# Learned estimates of DFT results for possibly hypothetical materials

- CsLa(NH2)4 in Cc: ML-hybrid DFT (HSE06) optical dielectric constant 2.86
- orthorhombic Mg$_2$Nb$_2$O$_7$ in Cmcm: ML-r2SCANh optical dielectric constant 3.89
- tetragonal FeIn$_2$O$_4$ in I4$_1$/amd: ML-r2SCAN+U and HSE06 optical dielectric constant 4.06
- tetragonal Na$_3$InP$_2$ in P4/mmm: ML-DFT (r2SCAN) high-frequency dielectric constant ε$_∞$ (r2SCAN) 7.46
- monoclinic Y$_2$BaSe$_4$ in C2: ML-DFT (r2SCAN) high-frequency dielectric constant ε$_∞$ (r2SCAN) 6.28
- trigonal YZnAsO in P$\bar{3}$m1: ML-DFT (r2SCAN) optical dielectric constant 8.5
- SrCa2S5 in Pmmn: ML-HSE06, on the structure from r2SCAN+U optical dielectric constant 4.83
- rhombohedral CdI$_2$ in R$\bar{3}$m: ML-hybrid DFT (HSE06) optical dielectric constant 4.71
- Hg8P12At3Br in C2/c: ML-hybrid DFT (HSE06) optical dielectric constant 10.5
- monoclinic GaCo(BO$_3$)$_2$ in Pm: ML-r2SCAN+U and HSE06 optical dielectric constant 3.97
- orthorhombic Na$_2$Ga$_2$GeTe$_6$ in Fdd2: ML-DFT (r2SCAN) high-frequency dielectric constant ε$_∞$ (r2SCAN) 7.03
- Bi2Cr3O12 in P21/c: ML-hybrid DFT (HSE06) optical dielectric constant 4.58
- tetragonal ordered In$_{0.5}$Ga$_{0.5}$Sb in P$\bar{4}$m2: ML-hybrid DFT (HSE06) optical dielectric constant 14.4
- triclinic SrMg$_3$FeH$_{10}$ in P1: ML-hybrid DFT (HSE06) optical dielectric constant 3.92
- orthorhombic IrPSb in Pbca: ML-DFT (r2SCAN) high-frequency dielectric constant ε$_∞$ (r2SCAN) 18.8
- monoclinic Na$_4$VO$_4$F in Cc: ML-DFT (r2SCAN) high-frequency dielectric constant ε$_∞$ (r2SCAN) 2.47
- rhombohedral BaYAgS$_3$ in R3m: ML-hybrid DFT (HSE06) optical dielectric constant 5.46
- SrTi4O9 in Pmmn: ML-r2SCANh optical dielectric constant 4.54
- monoclinic Li$_3$CaNb$_2$FeO$_{12}$ in Cm: ML-hybrid DFT (HSE06) optical dielectric constant 4.37
- Al7SiNi5AuO18 in P-1: ML-hybrid DFT (HSE06) optical dielectric constant 3.68
- hexagonal TlZnCl$_3$ in P6$_3$/m: ML-r2SCAN+U+rVV10 and HSE06 optical dielectric constant 3.45
- orthorhombic RbBr$_2$ in Pnna: ML-hybrid DFT (HSE06) optical dielectric constant 3.21
- orthorhombic PmO$_3$ in Imm2: ML-r2SCAN and HSE06 optical dielectric constant 3.55
- Y3TcO7 in P212121: ML-hybrid DFT (HSE06) optical dielectric constant 4.59
- hexagonal LiMg$_4$Os$_2$H$_{13}$ in P6$_3$/mmc: ML-DFT (r2SCAN) high-frequency dielectric constant ε$_∞$ (r2SCAN) 4.29
- monoclinic Sn$_8$Ga$_4$HfTiSe$_2$O$_{24}$ in C2/m: ML-DFT (r2SCAN) high-frequency dielectric constant ε$_∞$ (r2SCAN) 4.42
- orthorhombic Ti$_3$SnO$_8$ in Pmmm: ML-DFT (r2SCAN) high-frequency dielectric constant ε$_∞$ (r2SCAN) 6.00
- cubic CoPTe in P2$_1$3: ML-DFT (r2SCAN) optical dielectric constant 22.5
- orthorhombic BaMn$_2$P$_2$ in I222: ML-r2SCAN and PBEsol+U optical dielectric constant 12.5
- trigonal LiScS$_2$ in P$\bar{3}$m1: ML-DFT (r2SCAN) high-frequency dielectric constant ε$_∞$ (r2SCAN) 6.17
- triclinic BiCa(O$_2$)$_2$ in P$\bar{1}$: ML-PBE0 optical dielectric constant 3.84
- monoclinic Cs$_2$GeF$_6$ in C2: ML-DFT (r2SCAN) high-frequency dielectric constant ε$_∞$ (r2SCAN) 2.07